* amorphous SiO2/HfO2 with an oxide layer of 75% Al and 25% P: ML-r2SCAN (remark: a learned potential made the glass; this method failed a lab check; the HfO2 is largely crystalline) threshold shift 0.055 V
* Zn(10-10)/InSe monolayer junction: ML-r2SCAN+rVV10 unrelaxed work of separation 0.33 J/m²
* ScCu2Si in P63/mmc: ML-r2SCAN, quasi-harmonic to first order mean linear thermal expansion at 300 K by r2SCAN 12.7 10⁻⁶/K
* C<sub>8</sub>H<sub>13</sub>CdCl<sub>2</sub>N<sub>5</sub>O<sub>4</sub> in P-1: ML-r2SCAN+rVV10 hole mass 8.6 m_e
* Ru<sub>2</sub>PdIn<sub>3</sub> in Cmmm: ML-r2SCAN, from the Fermi surface mean plasma frequency 4.20 eV
* Ni<sub>3</sub>B/AlSb(110) Schottky junction: ML-r2SCAN with HSE06 band edges (remark: this method failed a lab check) electron barrier 0.89 eV
* CuAu(101) bonded to BaO-ended BaSnO<sub>3</sub>(001): ML-r2SCAN+rVV10 with HSE06 band edges electron barrier 0.24 eV
* Zn<sub>2</sub>InPN<sub>4</sub> in I-4: ML-r2SCAN electronic permittivity 5.57
* Hf<sub>2</sub>Au/ZnTe(110) Schottky junction: ML-r2SCAN interface energy 0.65 J/m²
* Mg2Sn2As3P in C2, (100) surface, from the bulk band edges: ML-r2SCAN+rVV10 ionization potential 5.47 eV
* amorphous Ta<sub>2</sub>O<sub>5</sub>-La<sub>2</sub>O<sub>3</sub>-SiO<sub>2</sub> (36.1 mol% SiO<sub>2</sub> and 18 mol% La<sub>2</sub>O<sub>3</sub>, balance Ta<sub>2</sub>O<sub>5</sub>): an ML model of a learned potential density 6.05 g/cm³
* HfV(PO4)3 in R3c, interstitial Hf: ML-HSE06 (remark: further charges may be stable) transition level above valence band (0/-1) 2.96 eV
* YHf2Zr3Ta6Mn8 in P4/mmm: ML-r2SCAN predicted band gap 0.00 eV
* amorphous B<sub>25</sub>Fe<sub>68</sub>Si<sub>7</sub>: ML-r2SCAN (remark: a learned potential made the glass) formation energy -0.04 eV/atom
* Sc<sub>2</sub>O<sub>2</sub>S in P6<sub>3</sub>/mmc, Zr<sub>Sc</sub> center, growth conditions most conducive to defect formation: ML-r2SCAN with HSE06 band edges (remark: further charges may be stable) formation energy with Fermi level in mid gap -0.48 eV
* TiSn<sub>7</sub>O<sub>16</sub> in Immm, Mo<sub>Sn</sub> center: an ML model of the study of a defect (r2SCAN, against HSE06's band edges) (remark: further charges may be stable) defect's formation energy in mid-gap, under the growth that favours it -0.83 eV
* Zr<sub>3</sub>Ir/diamond(111) Schottky junction: ML-r2SCAN interface energy 2.49 J/m²
* ZnTiO<sub>3</sub>(0001) with a WC(11-20) overlayer: ML-r2SCAN+rVV10 (remark: this method failed a lab check) work of separation 1.94 J/m²
* Hf<sub>3</sub>Al on a-Al<sub>2</sub>O<sub>3</sub>: ML-r2SCAN (remark: a learned potential made the glass; this method failed a lab check) effective work function 3.67 eV
* Tb2Zr2O7 in Fd-3m: ML-r2SCAN, with HSE06's ε∞ static dielectric constant 39.1
* K<sub>3</sub>Li<sub>3</sub>Rh<sub>4</sub>Br<sub>18</sub> in P6<sub>3</sub>/mmc: ML-r2SCAN+rVV10 hole mass 5.7 m_e
* AgTa0.25Nb0.75O3/BiScO3 on SrZr0.75Hf0.25O3(001): an ML model of a dielectric-dependent hybrid with spin–orbit coupling (remark: this method failed a lab check) hole barrier from the first layer into the second 0.10 eV
* BiO(NO<sub>3</sub>) in Ibca: ML-r2SCAN hole mass 2.47 m_e
* PdSn3 on Si(111): ML-r2SCAN interface energy 0.55 J/m²